These calculated values have been blurred a little, so none is exact

Formula	Symmetry	Case	Theory	(-/0) thermodynamic transition level above the valence band edge [eV]
HfO2	Pca2_1, No. 29	lanthanum–tantalum defect pair (La_{Hf}–Ta_{Hf})	approximate HSE06	5.24
alpha-Al2O3	-	calcium–titanium defect pair (Ca_{Al}–Ti_{Al})	approximate HSE06	4.5